- tetragonal La₆MoAl (No. 139): ML-r2SCAN volume 31.9 Å3/atom
- monoclinic Sr₈WMn₂N₈ (No. 12): ML-r2SCAN volume 20.0 Å3/atom
- rhombohedral SrBi₃ (No. 166): ML-r2SCAN+rVV10 volume 34.2 Å3/atom
- SrCaMoSO8 (P21212): ML-r2SCAN volume 13.9 Å3/atom
- hexagonal TlYS₂ (No. 194): ML-r2SCAN volume 26.2 Å3/atom
- Hf2WO4(PO4)2 (Pbcn): ML-r2SCAN volume 16.1 Å3/atom
- Yb2Nb7Y8 (P-3m1): ML-r2SCAN volume 26.0 Å3/atom
- Rb2SeO3 (P321): ML-r2SCAN volume 21.6 Å3/atom